Estimates, from a fitted model

For each compound: ML-estimated incompressibility [gigapascals]; ML-estimated Debye temperature [K]; ML-estimated formation enthalpy [eV/atom]
Cs0.83Ni0.172Fe1.548Se2: 21.5, 169, -0.76
SrYbFeZnSe5: 48.3, 209, -1.3
Ce0.95Pr0.05O1.925: 201, 450, -3.8
NaAl0.71Fe0.29Si2O6: 110, 654, -3.0
SrSb2: 32.9, 203, -0.70
Ti5Sn4: 113, 340, -0.48
Ca0.4Sr0.6Co1.92As2: 63, 270, -0.63
V2Hg5: 77, 160, 0.09
Ga2Hg0.4Cd0.6S4: 46.4, 261, -0.8
K6Mg3Ni2Se6O20: 51, 357, -1.7
KHf3FeO8: 151, 419, -3.2
SrLa2B2O7: 108, 425, -3.4
Ta2CuO6: 197, 435, -2.6
Cd6HfMg2S10: 60, 241, -1.1
Gd(RbO)3: 39.4, 216, -2.2
SeMnGe3: 58, 255, -0.26
MnI4 (I41/a): 13.1, 116, -0.42
Zr1.56Ni2Sn1.44: 144, 355, -0.65
V1.1Se0.23Te1.77: 43.1, 183, -0.47
Bi2Sb1.4In0.35Se1.19: 45.2, 165, -0.19
hexagonal LuTeO3F (#190): 60, 262, -2.7
orthorhombic La4Fe2S9 (#60): 71, 295, -1.9
Zr2Ti4O: 131, 338, -0.9
Ta0.31Nb0.69C: 313, 703, -0.74